Calculated results with some random noise added

α-aluminium oxide (space group No. 167), Ca_Al-Zr_Al complex; approximate HSE06; complex binding energy for Ca_Al× + Zr_Al• ⇌ (Ca_Al-Zr_Al)• (isolated defects minus complex) 0.4 eV